{"formula": "LaAl2", "sg": "P4332", "xc": "ML-r2SCAN", "shear elastic modulus [GPa]": 46.3}
{"formula": "body-centered cubic Nb(110)/chalcopyrite CuBS₂(103) contact", "xc": "ML-r2SCAN+rVV10 with HSE06 band edges", "remark": "this method failed a lab check", "electron Schottky barrier [eV]": 1.28}
{"formula": "Sc₃PTe₂", "sg": "No. 12", "xc": "ML-PBEsol + spin-orbit coupling", "electrical resistivity at 300 K [μΩ cm]": 39.4}
{"formula": "TiRe on GaN(0001)", "xc": "ML-r2SCAN with HSE06 band edges", "remark": "this method failed a lab check", "electron Schottky barrier [eV]": 0.30}
{"formula": "Mo₂SbN₂", "sg": "No. 11", "xc": "ML-r2SCAN", "formation energy [eV per atom]": -0.33}
{"formula": "SrLa₂SnO₆", "sg": "No. 74", "xc": "ML-r2SCAN", "remark": "without LO-TO splitting", "highest Γ-point phonon frequency [cm⁻¹]": 660}
{"formula": "a-Ge₃Sb₃₆Se₆₁", "xc": "ML-r2SCAN+rVV10", "remark": "a learned potential made the glass", "density [g/cc]": 5.12}
{"formula": "Pb-terminated PbTiO₃(100) with a Pt₃Sn(111) overlayer", "xc": "ML-r2SCAN+rVV10 with HSE06 band edges", "electron Schottky barrier [eV]": 1.79}
{"formula": "NdCo₂Al₈", "sg": "No. 55", "xc": "ML-r2SCAN", "ħω_p [eV]": 2.67}
{"formula": "Sr₃YN₃ (111)", "sg": "No. 63", "case": "from the bulk band edges", "xc": "ML-r2SCAN", "E_vac − E_VBM [eV]": 2.04}
{"formula": "Zr₆MoO₂ (10-11)", "sg": "No. 162", "xc": "ML-RPBE", "RPBE adsorption energy of S [eV]": -3.53}
{"formula": "tetragonal tungsten bronze Sr₃Nb₅O₁₅", "xc": "ML-r2SCAN", "bulk elastic modulus [GPa]": 182}
{"formula": "OsO₂(TeO₃)", "sg": "No. 9", "xc": "ML-r2SCAN", "bulk elastic modulus [GPa]": 62}
{"formula": "Zr₈ON₂", "sg": "No. 12", "case": "neutral vacant O site (Va_O), under oxygen-rich conditions", "xc": "ML-r2SCAN", "formation energy E_f [eV]": 6.09}
{"formula": "Al3FeIr4O16", "sg": "R-3", "xc": "ML-r2SCAN+U+rVV10", "bulk elastic modulus [GPa]": 232}
{"formula": "Pd₃In/a-HfSiO₄", "xc": "ML-r2SCAN", "remark": "a learned potential made the glass", "work of separation W_sep without relaxation [J m⁻²]": 0.56}